Q: What does an ML model of the study of a defect (r2SCAN, against HSE06's band edges, with one trapped carrier's self-interaction removed) give for an arsenic dopant on a tellurium site in Zn$_6$Te$_4$Se$_9$O$_9$ in Pm (remark: further charges may be stable)?
A: The defect formation energy at mid-gap under the most favorable growth conditions is 1.06 eV.